Learned estimates of DFT results for materials that may not exist (not calculations)

magnesium wolframate in P4₁, Fe_Mg center by ML-DD-RSH-CAM (remark: further charges may be stable) → donor level (0/+) above Ev 4.18 eV
copper(I) tetrathiomolybdate in P4̄2m, Hᵢ center by ML-r²SCAN+rVV10 with HSE06 band edges (remark: further charges may be stable) → donor level (0/+) above Ev 0.95 eV
germanium in Fd3̄m, Hᵢ center by ML-r²SCAN with HSE06 band edges (remark: further charges may be stable) → donor level (0/+) above Ev 0.56 eV
GaLa₂N₃ in C2/c, Tm_La center by ML-r²SCAN with HSE06 band edges (remark: further charges may be stable; 4f levels left out) → donor level (0/+) above Ev 0.02 eV
TlKRb₂F₆ in C2/m, V_Tl center by ML-DD-RSH-CAM (remark: further charges may be stable) → donor level (0/+) above Ev 3.85 eV
In₅P₃S₃ in Pmm2, Li_P center by ML-HSE06 (remark: further charges may be stable) → donor level (0/+) above Ev 0.88 eV
ordered BeTe₀.₅S₀.₅ in I4̄2d, Al_Be center by ML-r²SCAN with HSE06 band edges (remark: further charges may be stable) → donor level (0/+) above Ev 2.84 eV
BaGeTeO₆ in P312, Cl_O center by ML-DD-RSH-CAM (remark: further charges may be stable) → donor level (0/+) above Ev 5.59 eV
NaMg4As3 in R-3m, As on Na's site by ML-DD-RSH-CAM (remark: further charges may be stable) → donor level (0/+) above Ev 0.81 eV
Ag8GeTe6 in Pna21, interstitial H by ML-r²SCAN with HSE06 band edges (remark: further charges may be stable) → donor level (0/+) above Ev 0.68 eV
AgRbSe₄ in P2₁2₁2₁, F_Se center by ML-r²SCAN+rVV10 with HSE06 band edges (remark: further charges may be stable) → donor level (0/+) above Ev 0.46 eV
In7GaO12 in C2/c, As on Ga's site by ML-DD-RSH-CAM (remark: further charges may be stable) → donor level (0/+) above Ev 3.57 eV
antimony orthophosphate in P2₁/m, N_O center by ML-HSE06 (remark: further charges may be stable) → donor level (0/+) above Ev 0.28 eV
wurtz-stannite CdAg₂GeS₄, Sr_Ag center by ML-HSE06 (remark: further charges may be stable) → donor level (0/+) above Ev 1.74 eV
Ca₄GeP₄ in P4₂/nmc, Co_Ca center by ML-HSE06 (remark: further charges may be stable) → donor level (0/+) above Ev 0.23 eV
NiAgSbSe₃ in P2₁2₁2₁, F_Se center by ML-HSE06 (remark: further charges may be stable) → donor level (0/+) above Ev 0.52 eV